# Neural-network predictions for known or invented materials (not calculations)

formula; functional; remark; εs
a-Ta0.56Si0.25Sc0.19O2.185; ML-r2SCAN; a learned potential made the glass; 13.2
a-Zr0.66Al0.34OxNy (N/(N+O) = 0.14); ML-r2SCAN; a learned potential made the glass; 20.1
a-Al0.52Zr0.3Si0.18OxNy (N/(N+O) = 0.22); ML-r2SCAN; a learned potential made the glass; 12.8
a-La0.34Ti0.3Ta0.19Ge0.17O1.925; ML-r2SCAN; a learned potential made the glass; 20.3
a-Hf0.54Sc0.27Al0.19OxNy (N/(N+O) = 0.28); ML-r2SCAN; a learned potential made the glass; 20.2
amorphous B59Si23Ti12As6 oxide; ML-r2SCAN; a learned potential made the glass; 4.67
a-Si0.66Y0.22Al0.12O1.83; ML-r2SCAN; a learned potential made the glass; 6.89
a-B0.5Ba0.28Ca0.22O1.25; ML-r2SCAN; a learned potential made the glass; 10.1
a-Zn0.34W0.31Si0.29Mg0.06O1.91; ML-r2SCAN; a learned potential made the glass; 8.4
amorphous Al82Hf18 oxide; ML-r2SCAN; a learned potential made the glass; 10.4
As30Bi28Zr42 metallic glass; ML-r2SCAN; a learned potential made the glass; 22.6
amorphous Ge65Ni28Ba7 oxide; ML-r2SCAN; a learned potential made the glass; 8.6
a-Ta0.42Ti0.28Zr0.16W0.14O2.35; ML-r2SCAN; a learned potential made the glass; 20.0
amorphous B67Sb19Ga14 oxide; ML-r2SCAN; a learned potential made the glass; 6.14
a-S68Se20Si12; ML-r2SCAN; a learned potential made the glass; 5.02
a-Zr0.66Ba0.34O1.66; ML-r2SCAN; a learned potential made the glass; 18.8
amorphous Ta75Mg13Hf12 oxide; ML-r2SCAN; a learned potential made the glass; 18.0
amorphous Sb91Sr9 oxide; ML-r2SCAN; a learned potential made the glass; 14.7
amorphous As83Si11Zn6 oxide; ML-r2SCAN; a learned potential made the glass; 8.0
a-Mg0.76Si0.18Ti0.06O1.24; ML-r2SCAN; a learned potential made the glass; 9.8
a-Zn0.56B0.23Si0.21O1.325; ML-r2SCAN; a learned potential made the glass; 8.3
a-C-Si (50 at.% Si, balance C, mass density 2.236 g cm⁻³); ML-r2SCAN; a learned potential made the glass; 11.2
a-Hf0.44Ba0.41Pb0.15O1.44; ML-r2SCAN; a learned potential made the glass; 16.3
a-La0.48Ca0.27Al0.25OxNy (N/(N+O) = 0.4); ML-r2SCAN; a learned potential made the glass; 21.7
a-Ta0.95Mg0.05O2.425; ML-r2SCAN; a learned potential made the glass; 19.0
a-Se0.75Hf0.25; ML-r2SCAN; a learned potential made the glass; 15.4
a-Ge30Se39Te31; ML-r2SCAN; a learned potential made the glass; 14.1
a-Ge45S34Te21; ML-r2SCAN; a learned potential made the glass; 19.4
a-Ge19Se53Te28; ML-r2SCAN; a learned potential made the glass; 13.0
a-Si0.58Ca0.37Al0.05OxNy (N/(N+O) = 0.17); ML-r2SCAN; a learned potential made the glass; 8.7
amorphous Al15Te85; ML-r2SCAN; a learned potential made the glass; 28.1
amorphous Al57Mg28Fe15 oxide; ML-r2SCAN; a learned potential made the glass; 9.6